## Ge$_{2}$O$_{7}$SrZr in C2
ML-DFT-r2SCAN results
elastic modulus c$_{66}$: 43.9 GPa

## Cr$_{2}$F$_{12}$Mg$_{2}$RbTl in Ima2
ML-r2SCAN+U results
elastic modulus c$_{66}$: 31.2 GPa

## Mo$_{2}$O$_{9}$SiTe in P4$_{1}$
ML-DFT-r2SCAN results
elastic modulus c$_{66}$: 34.6 GPa

## Ir$_{2}$Ru in C2/m
ML-DFT-r2SCAN results
elastic modulus c$_{66}$: 211.8 GPa

## BiCa$_{2}$K$_{3}$O$_{6}$ in Fddd
ML-DFT-r2SCAN results
elastic modulus c$_{66}$: 48.3 GPa

## AgBa$_{4}$Ta in P4/mmm
ML-DFT-r2SCAN results
elastic modulus c$_{66}$: 10.0 GPa

## Sr2Hf6AgPd9 in C222
ML-DFT-r2SCAN results
elastic modulus c$_{66}$: 44.8 GPa

## MgO$_{9}$Sr$_{3}$W$_{2}$ in C2
ML-r2SCAN+U results
elastic modulus c$_{66}$: 76.6 GPa

## Hf4PtP in I422
ML-DFT-r2SCAN results
elastic modulus c$_{66}$: 47.2 GPa

## CoNi$_{4}$W$_{2}$ in C2/m
ML-DFT-r2SCAN results
elastic modulus c$_{66}$: 146.4 GPa

## Dy2CdGe2 in P4/mbm
ML-DFT-r2SCAN results
elastic modulus c$_{66}$: 61.9 GPa

## HfSnTa in I4/mmm
ML-DFT-r2SCAN results
elastic modulus c$_{66}$: 134.8 GPa

## CuLa$_{2}$S$_{5}$Sc in I$\bar{4}$
ML-DFT-r2SCAN results
elastic modulus c$_{66}$: 45.8 GPa

## AgAl$_{3}$Zr$_{12}$ in P4/mmm
ML-DFT-r2SCAN results
elastic modulus c$_{66}$: 66.5 GPa

## neodymium hafnate in P2$_{1}$/c
ML-r2SCAN+U results
elastic modulus c$_{66}$: 72.6 GPa

## AcCsO$_{7}$Ta$_{2}$ in P4/mmm
ML-DFT-r2SCAN results
elastic modulus c$_{66}$: 69.2 GPa

## Hf$_{3}$O$_{16}$Si$_{4}$Zr in P$\bar{4}$m2
ML-DFT-r2SCAN results
elastic modulus c$_{66}$: 72.4 GPa

## BBe$_{5}$Pd$_{8}$Rh in P4/nmm
ML-DFT-r2SCAN results
elastic modulus c$_{66}$: 83.4 GPa

## SrAs2N4 in Cc
ML-DFT-r2SCAN results
elastic modulus c$_{66}$: 33.5 GPa

## GeMo2TeO9 in P21
ML-DFT-r2SCAN results
elastic modulus c$_{66}$: 31.9 GPa

## LaNi2Zn4 in P42/mnm
ML-DFT-r2SCAN results
elastic modulus c$_{66}$: 40.1 GPa

## CaTi(AsO4)2 in C2/m
ML-DFT-r2SCAN results
elastic modulus c$_{66}$: 47.7 GPa

## CuZn$_{13}$ in C2/m
ML-DFT-r2SCAN results
elastic modulus c$_{66}$: 37.6 GPa

## Mn$_{3}$N$_{4}$Ni in I$\bar{4}$2m
ML-DFT-r2SCAN results
elastic modulus c$_{66}$: 65.5 GPa

## Mg$_{2}$NiO$_{8}$V$_{3}$ in C2
ML-r2SCAN+U results
elastic modulus c$_{66}$: 57.6 GPa

## CoMoScSi$_{2}$ in Pm
ML-DFT-r2SCAN results
elastic modulus c$_{66}$: 128.9 GPa

## BaMgSeTe in Pmm2
ML-r2SCAN+rVV10 results
elastic modulus c$_{66}$: 22.3 GPa

## CaF$_{8}$Sr$_{3}$ in I4/mmm
ML-DFT-r2SCAN results
elastic modulus c$_{66}$: 36.6 GPa

## Ag$_{2}$Ge$_{2}$Pt$_{8}$ZnZr$_{3}$ in Pmm2
ML-DFT-r2SCAN results
elastic modulus c$_{66}$: 76.7 GPa

## Al$_{32}$Fe$_{7}$MgPt$_{14}$ in P4/mmm
ML-DFT-r2SCAN results
elastic modulus c$_{66}$: 74.6 GPa

## FHfP in P$\bar{1}$
ML-DFT-r2SCAN results
elastic modulus c$_{66}$: 50.2 GPa

## O$_{13}$Re$_{2}$S$_{2}$ in Pba2
ML-r2SCAN+rVV10 results
elastic modulus c$_{66}$: 20.0 GPa